{"formula": "orthorhombic W5Ta", "sg": "No. 65", "xc": "ML-r2SCAN", "Drude plasma frequency [eV]": 6.58}